Values estimated by a neural network for possibly hypothetical materials (not simulated directly):

crystal; space group; system; functional; remark; trap level E_t − E_v (0/+) [eV]
CuZn2O3; Imm2; Al on Zn's site; ML-HSE06; further charges may be stable; 1.98
TiSnO4; Cm, monoclinic; point defect H_i; ML-r²SCAN with HSE06 band edges; further charges may be stable; 3.17
Ca5ZnO6; C2/m, monoclinic; point defect Mn_Ca; ML-r²SCAN with HSE06 band edges; further charges may be stable; 2.46
MgZn3Te4; P-43m; Cr on Te's site; ML-HSE06; further charges may be stable; 0.31